Learned estimates of DFT results (not first-principles results).

| Compound | Symmetry | Case | Method | Remark | Result |
|---|---|---|---|---|---|
| Ca3La | R-3m | (0001) surface | ML-r2SCAN meta-GGA | - | work function Φ 3.01 eV |
| InGaAs (In fraction 0.9375)/In0.3125Al0.6875As0.625Sb0.375 heterojunction, pseudomorphic on InP(001) | - | - | ML-HSE06 + SOC | this method failed a lab check | CBO (In0.3125Al0.6875As0.625Sb0.375 − In0.9375Ga0.0625As) 1.11 eV |
| trigonal Na2C13(BH4) | P3 | - | ML-r²SCAN+rVV10 | - | modulus of rigidity 67 GPa |
| film of CaSnO3(010) (Pnma) on CuInS2(101) (I-42d) | - | - | ML-r²SCAN+rVV10 | this method failed a lab check | interface separation energy 1.04 J/m2 |
| monoclinic AgSrLaCrO6 | P2_1 | - | ML-HSE06 hybrid DFT | - | heat of formation -2.20 eV/atom |
| Fm-3m LiF(100) on P42/mnm SnO2(100), fit 3 | - | - | ML-r²SCAN+rVV10 with HSE06 band edges | - | VBO (LiF − SnO2) -1.78 eV |
| cubic Ho4FeGa12 | Im-3m | neutral Fe monovacancy, Fe-rich chemical potentials | ML-r2SCAN meta-GGA | - | E_f 0.82 eV |
| rhombohedral Mn3RhSe6 | R3 | - | ML-r²SCAN+rVV10 | - | modulus of rigidity 27.9 GPa |
| a-S59Al24Ag17 | - | - | ML-r²SCAN with HSE06's shift | a learned potential made the glass; this method failed a lab check | predicted Tauc gap 2.72 eV |
| orthorhombic Y7Si3C3Se2 | Pmm2 | - | ML-r2SCAN meta-GGA | - | ħω_p (r²SCAN) 2.61 eV |
| Co57Ta25W18 metallic glass | - | - | ML-r2SCAN meta-GGA | a learned potential made the glass | material density 13.93 g/cm3 |
| MnC(BO3)2 | R-3 | - | ML-r²SCAN+U | - | effective mass of a hole (m*_h) 6.4 m0 |
| triclinic ScAl4Ga12N17 | P-1 | - | ML-HSE06 hybrid DFT | - | predicted VBM–CBM gap 3.74 eV |
| YSi/c-BN(110) metal-semiconductor junction | - | - | ML-r²SCAN with HSE06 band edges | this method failed a lab check | Schottky barrier height for electrons 2.63 eV |
| a-SnO2-MgO-In2O3-Ga2O3 (43.1 mol% MgO, 5.5 mol% In2O3 and 5 mol% Ga2O3, balance SnO2) | - | - | ML-r2SCAN meta-GGA | a learned potential made the glass | ε_s 13.3 |
| a-Se50P41Ge9 | - | - | ML-r²SCAN+rVV10 | a learned potential made the glass | E 17.1 GPa |